In place of calculations or measurements, all entries below give a machine-learned model's estimate of what the named method would yield. Some random noise has been added.

Q: What is the ML-r2SCAN segregation energy (minimum dopant energy over interface sites minus its energy within the semiconductor) for Bi substituting for Si at the interface of Si(111) with an overlayer of BaGe (relaxed from COD 2311050) (remark: an idealized interface)? A: -1.3 eV.
Note on Be on a host lattice site at the amorphous B0.9Hf0.1O1.55/Si(001) interface (remark: an idealized interface; a learned potential made the glass): dopant segregation energy with ML-r2SCAN is -1.1 eV.
Entry for a substitutional Bi atom at the buried interface of VSi2-covered Ge(110) (remark: an idealized interface): ML-r2SCAN segregation energy (energy change on moving the dopant from inside the semiconductor to its most stable interface site) = -1.0 eV.
With ML-r2SCAN, the segregation energy (negative when the best interface site is more stable than a site inside the semiconductor) for the Co interstitial at the Si(110) face beneath a layer of ZrSi (remark: an idealized interface) is -2.77 eV.
Within ML-r2SCAN, the best-site segregation energy for the Cl_i defect at the plane of contact between Zn and Si(001) (remark: an idealized interface) comes to -4.2 eV.
The ML-r2SCAN prediction for the segregation energy per dopant atom of the amorphous Tm0.9Zn0.1O1.45/Ge(001) heterointerface hosting the Fe_i defect (remark: an idealized interface; a learned potential made the glass) is -4.1 eV.
Q: What is the ML-r2SCAN dopant segregation energy (positive if the dopant prefers the semiconductor interior to every interface site) for interstitial Cr at the interface that Si(001) forms with HfRh (remark: an idealized interface)? A: about -1.6 eV.
The ML-r2SCAN number for the best-site segregation energy (interface minus semiconductor interior) of Co at an interstitial site at the interface that SiGe(001) forms with W (remark: an idealized interface) is -2.1 eV.
In ML-r2SCAN, the best-site segregation energy (interface minus semiconductor interior) associated with one Bi atom in place of a host Si atom at the interface of Si(111) with an overlayer of Ni5Ga3 (remark: an idealized interface) is -0.8 eV.
If you need the segregation energy (negative when the best interface site is more stable than a site inside the semiconductor) for an interface between Hf5Ge3 (Mn5Si3 type) and SiGe(110) containing substitutional N on the Si site (remark: an idealized interface), ML-r2SCAN gives about -5.0 eV.
ML-r2SCAN | the RhGe/Si(001) interface with an extra Nb atom between lattice sites (remark: an idealized interface) | segregation energy (energy change on moving the dopant from inside the semiconductor to its most stable interface site) | -2.2 eV
As for one Li atom in an interstitial position at the interface of Ge(001) with an overlayer of Ag (remark: an idealized interface), the segregation energy per dopant atom with ML-r2SCAN comes out at -0.28 eV.
